According to ML-DFT-r2SCAN, NaVF<sub>6</sub> (Pmn2<sub>1</sub>) has a m*<sub>DOS</sub> (electrons) of 24.7 m_0. According to ML-DFT-r2SCAN, Rb<sub>2</sub>Ca<sub>2</sub>NpO<sub>6</sub> (C2/m) has a m*<sub>DOS</sub> (electrons) of 14.7 m_0. According to ML-r²SCAN+rVV10, PbS<sub>2</sub> (lead disulfide) (Pnnm) has a m*<sub>DOS</sub> (electrons) of 1.30 m_0. According to ML-DFT-r2SCAN, Mg<sub>3</sub>Cd<sub>3</sub>Te<sub>2</sub>O<sub>10</sub> (R3c) has a m*<sub>DOS</sub> (electrons) of 0.80 m_0.